Estimates from a network trained on simulations for possibly hypothetical materials (not simulated directly)

Calculations on the Cl_O defect in Mg3WO6 [R-3] with ML-r2SCAN with HSE06 band edges (remark: further charges may be stable) yield a transition level above valence band (+1/0) of 3.82 eV. With ML-HSE, we obtain for the Dy_Zn defect in cubic Zn2Ti3O8 (remark: further charges may be stable; 4f levels left out) a transition level above valence band (+1/0) of 4.19 eV. Calculations on Nb on Si's site in Zn2SiO4 [I-42d] with ML-DD-RSH-CAM (remark: further charges may be stable) yield a transition level above valence band (+1/0) of 5.75 eV. Calculations on the H_i defect in marcasite-type osmium ditelluride with ML-r2SCAN with HSE06 band edges (remark: further charges may be stable) yield a transition level above valence band (+1/0) of 1.01 eV. Calculations on the Va_Os defect in OsGaAl [Fdd2] with ML-r2SCAN with HSE06 band edges (remark: further charges may be stable) yield a transition level above valence band (+1/0) of 0.30 eV. With ML-HSE, we obtain for the As_S defect in yttrium(III) sulfide (Y2S3) [Fddd] (remark: further charges may be stable) a transition level above valence band (+1/0) of 0.89 eV. Calculations on the Sn_C defect in tin carbide (SnC) [F-43m] with ML-HSE (remark: further charges may be stable) yield a transition level above valence band (+1/0) of 0.50 eV. With ML-r2SCAN+rVV10 with HSE06 band edges, we obtain for the F_Te defect in KTb2CuTe4 [P4mm] (remark: further charges may be stable; 4f levels left out) a transition level above valence band (+1/0) of 1.16 eV. With ML-HSE, we obtain for the Ge_i defect in calcium metagermanate (CaGeO3) [Pnma] (remark: further charges may be stable) a transition level above valence band (+1/0) of 3.79 eV. Calculations on the Co_Y defect in YPSe3S [P-1] with ML-HSE (remark: further charges may be stable) yield a transition level above valence band (+1/0) of 0.01 eV. With ML-DD-RSH-CAM, we obtain for the H_i defect in In2Ti2O7 [C2/m] (remark: further charges may be stable) a transition level above valence band (+1/0) of 4.86 eV. With ML-HSE, we obtain for the Y_Cd defect in AgCuCdSiS4 [I-4] (remark: further charges may be stable) a transition level above valence band (+1/0) of 2.06 eV. With ML-r2SCAN with HSE06 band edges, we obtain for the Va_Se defect in MgY2Se4 spinel (remark: further charges may be stable) a transition level above valence band (+1/0) of 2.12 eV. Calculations on the Zr_i defect in lanthanum zirconate (La2Zr2O7) [C2/m] with ML-DD-RSH-CAM (remark: further charges may be stable) yield a transition level above valence band (+1/0) of 6.33 eV. Calculations on the Va_N defect in germanium(IV) nitride (Ge3N4) [P-43m] with ML-r2SCAN with HSE06 band edges (remark: further charges may be stable) yield a transition level above valence band (+1/0) of 2.18 eV. Calculations on the Va_O defect in zirconium orthosilicate (ZrSiO4) [R-3m] with ML-DD-RSH-CAM (remark: further charges may be stable) yield a transition level above valence band (+1/0) of 4.54 eV.